Predictions of a model fitted to DFT for materials that may not exist (not first-principles results):

Calculations on tetragonal Al4Ge3O12 [P4/nbm, #125] (temperature: 300) with ML-r2SCAN meta-GGA yield a mean lattice thermal conductivity with one isotope of each element at 300 K by the Boltzmann equation in r2SCAN of 16.3 W/(m K).